Neural-network predictions:

With ML-r2SCAN+rVV10, we obtain for amorphous Fe-As-Ge (38 at.% As and 15 at.% Ge, balance Fe) (remark: a learned potential made the glass) a ΔEf of 0.08 eV atom⁻¹.
Calculations on amorphous Sn54Ge24Al22 oxide with ML-r²SCAN (remark: a learned potential made the glass) yield a static dielectric constant of 12.1.
With ML-r²SCAN, we obtain for cubic CrFe4Rh (F-43m) a B0 of 162 GPa.
Calculations on AuSn(0001) (P63/mmc) deposited on CaMg2As2(10-11) (P-3m1) with ML-r2SCAN+rVV10 with HSE06 band edges (remark: this method failed a lab check) yield a Schottky barrier to the conduction band of 1.09 eV.
Calculations on amorphous P-Ti-O (cation ratio P:Ti = 53:47) with ML-r2SCAN with HSE06's shift (remark: a learned potential made the glass; this method failed a lab check) yield an estimated band gap energy by the Tauc method of 4.21 eV.
With ML-HSE, we obtain for Cs2CoF6 (P21/c) an ε∞ of 2.33.
Calculations on the (110) face of cubic Li2AuSn (F-43m) with ML-r²SCAN yield a surface formation energy of 0.77 J/m2.
Calculations on amorphous Si37.2Ge3.7O13.6N45.5 with ML-r2SCAN+rVV10 (remark: a learned potential made the glass) yield a Young's modulus (Y) of 212 GPa.
With ML-r2SCAN+rVV10, we obtain for double-layer Ag2As4S3Br2 (remark: this method failed a lab check) a work of separation of 0.313 J/m2.
Calculations on the Fe_Rh–Rh_Fe double antisite in tetragonal Hf3Fe2Rh (P4/mmm) (charge: 0) with ML-r²SCAN yield an E_f (close antisite pair) of -0.03 eV.
With ML-r²SCAN, we obtain for amorphous Cu-Ni-B (27 at.% Ni and 17 at.% B, balance Cu) (remark: a learned potential made the glass) a density (d) of 8.42 g/cm³.
Calculations on a S monovacancy in orthorhombic IrS2 (Pbca) with ML-r2SCAN with HSE06 band edges (remark: further charges may be stable) yield a (0/1+) defect level above the top of the valence band of 0.45 eV.